## amorphous Se56P12W3S29
ML-r2SCAN+rVV10 results
remark: a learned potential made the glass
modulus of elasticity: 12.2 GPa

## In8BaO8 in Fm-3m, (111) surface
ML-PBEsol results
vacuum work function: 3.87 eV

## NiBaGe in Pnma
ML-r2SCAN results
ρ(300 K): 128 micro-ohm cm

## Sb/AlGaN₂(101̄0) interface
ML-r2SCAN results
interfacial energy: 1.69 J/m2

## Ni₄Fe₃ in I4/mmm, (107) slab
ML-RPBE results
RPBE adsorption energy of OH: -0.37 eV

## Pt(111) bonded to anti-CdI2-structured Ta₂C(0001)
ML-r2SCAN+rVV10 results
remark: this method failed a lab check
ideal work of separation: 6.13 J/m2

## IrInLi₂S₄ in R3̄m, lithium vacancy (V_Li) diffusion, ion charge: 1, path: the easiest
ML-r2SCAN on a learned potential's paths results
activation barrier for hopping: 0.67 eV

## Li₂CsBTe₃ in Pnma
ML-r2SCAN results
high-frequency dielectric constant: 4.48

## La₀.₅Bi₀.₅Al₀.₇₅Sc₀.₂₅O₃/LaAlO₃ heterojunction on a (001) Ba₀.₅Sr₀.₅HfO₃ substrate
an ML model of a dielectric-dependent hybrid + spin-orbit coupling results
remark: this method failed a lab check
conduction band lineup (LaAlO₃ measured from La₀.₅Bi₀.₅Al₀.₇₅Sc₀.₂₅O₃): 0.86 eV

## magnesium sulphide in Fm3̄m, chromium dopant on a magnesium site (Cr_Mg)
ML-HSE06 results
remark: further charges may be stable
E(0/+) - E_VBM: 1.39 eV

## zinc pyrovanadate in C2/m, (201̄) slab, from the bulk band edges
ML-HSE06 results
ionization potential: 8.96 eV

## Zr₃Cu₄Si₂/BeTe(001) interface
ML-r2SCAN with HSE06 band edges results
remark: this method failed a lab check
Schottky barrier Φ_n: 1.71 eV

## Cr₆Sc₆Na₅Te₂₁ in P6̄2m
ML-r2SCAN+rVV10 results
predicted electronic band gap: 0.00 eV

## Ir₂RhIn in C2/m
ML-r2SCAN results
predicted electronic band gap: 0.00 eV

## TiAl₂CaN₄ in Pc, niobium dopant on a titanium site (Nb_Ti)
an ML model of the study of a defect (r2SCAN, against HSE06's band edges) results
remark: further charges may be stable
defect formation energy for a midgap Fermi level, minimized over the allowed atomic chemical potentials: 0.20 eV

## TiAl₆NiO₁₂ in R3̄, (011̄2) slab
ML-r2SCAN results
surface energy γ: 1.73 J/m2